The following values are all machine-learning estimates of the named functional's results, rather than calculations or measurements. Some random noise has been added.

Applied to the Nb(110)-on-Ta-terminated tungsten carbide-type TaN(0001) interface carrying O at an areal density of 12.4 nm^-2 (remark: this method has passed no lab check, and failed one on pairs that react), surrogate r²SCAN+rVV10 gives the impurity-modified work of separation as 1.8 J/m^2.
Within surrogate DFT-HSE06, the incremental interstitial binding energy for an interstitial Ni atom held at a monovacancy with four As substituted in its first shell in diamond cubic Si (Fd-3m) (remark: all defects neutral) comes to 2.6 eV.
The value we adopt for the surrogate DFT-r2SCAN dopant segregation energy (positive if the dopant prefers the semiconductor interior to every interface site) of a single S interstitial placed at the TiCr₂-on-Si(111) interface (remark: an idealized interface) is about -1.3 eV.
Based on surrogate DFT-r2SCAN, the best-site segregation energy (interface minus semiconductor interior) for one Al atom in place of a host Si atom at the buried interface of Rh₂Si (Co2Si type)-covered Si(110) (remark: an idealized interface) is estimated at about -1.9 eV.
Question: For a pair made of Na incorporated on the Ge sublattice and the N interstitial (Na(Ge)–N(i)) in zinc-blende Si0.5Ge0.5 (an ordered alloy), what is the pair binding energy for neutral defects (positive = bound) in surrogate DFT-HSE06? Answer: 2.6 eV.
The predicted complex binding energy (> 0 is attractive) for neutral defects for the vacancy-S pair (V_O–S_i) in hexagonal La2O3 (P-3m1), using surrogate DFT-HSE06, is 7.6 eV.
Question: For a missing As atom next to a vanadium interstitial defect in GaAs, what is the binding energy (positive if they attract) (between neutral defects) in surrogate DFT-HSE06? Answer: about 2.33 eV.
For the E_b (neutral pair from neutral constituents, > 0 is attractive) for the Ni_Hf-Na_i complex in o-HfO2 (Pca21), the surrogate DFT-HSE06 value is about 6.2 eV.
